Surrogate-model predictions

When Pm-3m BaZrO3(110) on Fd-3m Ca2Ta2O7(110) is calculated with estimated r2SCAN+rVV10, the work of separation is 1.41 J/m².
We ran estimated r2SCAN+rVV10 on Nb5Ge3(110) (I4/mcm) on YZn(100) (Pm-3m) and found that its work of separation is 3.3 J/m².
When Ag2F(10-10) (P-3m1) on NaCl(110) (Fm-3m) is calculated with estimated r2SCAN+rVV10 (remark: this method failed a lab check: work of separation), the work of separation is 1 J/m².
When NbSb2(10-1) (C2/m) on Al(100) (Fm-3m) is calculated with estimated r2SCAN+rVV10, the work of separation is 1.12 J/m².
We ran estimated r2SCAN+rVV10 on V2GaC(10-10) (P63/mmc) on TiSi(110) (Pnma) and found that its work of separation is 2.09 J/m².
When YVO4(100) (I41/amd) on CuBSe2(101) (I-42d) is calculated with estimated r2SCAN+rVV10, the work of separation is 0.59 J/m².
When Cmcm SrSn(111) on Fd-3m La2Zr2O7(110) is calculated with estimated r2SCAN+rVV10 (remark: this method failed a lab check: work of separation), the work of separation is 0.81 J/m².
We ran estimated r2SCAN+rVV10 on VB(010) (Cmcm) on HfS3(001) (P21/m) (remark: this method failed a lab check: work of separation) and found that its work of separation is 2.53 J/m².
We ran estimated r2SCAN+rVV10 on Fdd2 Ag2O3(010) on P2/c ZnWO4(110) and found that its work of separation is 1.65 J/m².
When MgIn2S4(100) (Fd-3m) on Ca4Sb2O(001) (I4/mmm) is calculated with estimated r2SCAN+rVV10, the work of separation is 0.71 J/m².
We ran estimated r2SCAN+rVV10 on VRh3(111) (Pm-3m) on Cu(111) (Fm-3m) and found that its work of separation is 3.88 J/m².
When BeSe(111)A (F-43m) on V2O5(001) (P21/m) is calculated with estimated r2SCAN+rVV10, the work of separation is 1.1 J/m².